Values estimated by a neural network for materials that may not exist:

Task: estimate the ML-r2SCAN+rVV10 with HSE06 band edges result for Sn(As) in CdGeAs2 in #122 (remark: further charges may be stable).
Answer: (0/-) CTL above the VBM 0.24 eV

Task: estimate the ML-HSE06 hybrid DFT result for N(Se) in As2Se3 in #14 (remark: further charges may be stable).
Answer: (0/-) CTL above the VBM 0.51 eV